Predictions of a model fitted to DFT for materials that may not exist (not first-principles results).

When amorphous Si58Cu25Ca17 oxynitride with 39% N is calculated with ML-r²SCAN (remark: a learned potential made the glass), the static dielectric constant is 9.2.
When amorphous Zr72Si28 oxynitride with 18% N is calculated with ML-r²SCAN (remark: a learned potential made the glass), the static dielectric constant is 18.8.
When Nb2O5-ZrO2-SiO2 glass (28.4 mol% ZrO2 and 22.4 mol% SiO2, balance Nb2O5) is calculated with ML-r²SCAN (remark: a learned potential made the glass), the static dielectric constant is 18.3.
We ran ML-r²SCAN on amorphous Ta56Ba29Se15 oxide (remark: a learned potential made the glass) and found that its static dielectric constant is 14.8.